magnesium germanium nitride (MgGeN₂) (No. 33)
functional: ML-r2SCAN+rVV10
bulk modulus: 166 GPa

TlLaC₂O₆ (No. 15)
functional: ML-r2SCAN+rVV10
bulk modulus: 63 GPa

Sn₈Al₄AsNO₂ (No. 164)
functional: ML-r²SCAN
bulk modulus: 64 GPa

ZnAu₆Cu (No. 123)
functional: ML-r2SCAN+rVV10
bulk modulus: 159 GPa

Bi₂Y (No. 64)
functional: ML-r2SCAN+rVV10
bulk modulus: 58 GPa

Tc₄Ti₃U (No. 47)
functional: ML-r²SCAN
bulk modulus: 199 GPa

Hf2TiMo5N3 (P4/mmm)
functional: ML-r²SCAN
bulk modulus: 273 GPa

La₁₂Ti₇Zn₇Cu₁₄Si₁₉Bi (No. 122)
functional: ML-r²SCAN
bulk modulus: 100 GPa